formula  symmetry  system  theory  remark  result
ZnY2SrO5(1 0 1) surface  C2/c, no. 15  from the bulk band edges  ML-HSE06  -  IP 5.84 eV
Cmcm HfGe2(010) on P4/nmm WO3(001)  -  -  ML-r²SCAN+rVV10  this method failed a lab check  interfacial work of separation 1.91 J m-2
Fe3Pt4Mg2  C2/m, no. 12  -  ML-r2SCAN  -  plasma frequency ωp 4.73 eV
LiBiP2S6  P21  (100) surface  ML-r²SCAN+rVV10  -  IP 6.54 eV
a-Al20.4Si14Sr5.6O51.6N8.4  -  -  an ML model of a learned potential  -  dens. 3.01 g/cm³
TiTe2/1L-SnS contact  -  -  ML-r²SCAN+rVV10  -  unrelaxed work of separation W_sep 0.33 J m-2
ZrRuSi/SiGe (001) interface  -  -  ML-r²SCAN with HSE06 band edges  this method failed a lab check  barrier height ΦBn 0.50 eV
a-Si22.6Zr8.8Al3.9O56.2N8.4  -  -  ML-r²SCAN+rVV10  a learned potential made the glass  dens. 3.19 g/cm³
LiNaRb2B4Cl16  R-3m, no. 166  -  ML-r²SCAN+rVV10  -  isotope-pure κph at T = 300 K, averaged over directions (BTE, r2SCAN) 0.38 W/(m·K)
KCl (001) with a Na (110) overlayer  -  -  ML-r²SCAN+rVV10 with HSE06 band edges  -  barrier height ΦBn 1.28 eV
Rb2PdBr6O18  R-3, no. 148  -  ML-r2SCAN  -  electron effective mass 17.7 m_0
SiZr2Al(0001) surface  R-3, no. 148  -  ML-r²SCAN+rVV10  -  vacuum work function 3.82 eV
Mo8V7SrO27(1 1 1) surface  Fm-3m, no. 225  -  ML-r2SCAN  -  γ_surf 1.48 J m-2
chromium oxide trifluoride  P212121, no. 19  -  ML-HSE06  -  ε∞ 2.98
V4As3/ZnSe (001) interface  -  -  ML-r2SCAN  -  specific interface energy γi 1.02 J m-2
amorphous silicon-antimony-sulfur (60 at.% Si, 24 at.% Sb and 16 at.% S)  -  -  ML-HSE06  a learned potential made the glass  predicted E_gap (excl. tail states) 1.70 eV
CdHgS2  Pna21, no. 33  -  ML-r²SCAN+rVV10  without LO-TO splitting  ω_max(Γ) 303 1/cm
monolayer HfS2 on PtTe  -  -  ML-r²SCAN+rVV10 with HSE06 band edges  this method failed a lab check  barrier height ΦBn 0.28 eV
Pd2Ca5As6  Pbam, no. 55  -  ML-r²SCAN+rVV10  -  B0 64 GPa
BL GaBr  -  -  ML-r²SCAN+rVV10  this method failed a lab check  work of adhesion 0.261 J m-2
Ni (111)/1L-ZrS3 contact  -  -  ML-r²SCAN+rVV10 with HSE06 band edges  this method failed a lab check  barrier height ΦBn 0.25 eV
Ta2Ca4O9  P21/c, no. 14  hafnium at the tantalum position  ML-HSE06  further charges may be stable  (0/1-) level relative to the valence band maximum 0.87 eV
spinel MgY2Se4  -  aluminum at the magnesium position  ML-HSE06  further charges may be stable  (1+/0) level relative to the valence band maximum 2.17 eV
CsHIBr  Pm, no. 6  -  ML-r²SCAN+rVV10  -  predicted VBM–CBM gap 4.40 eV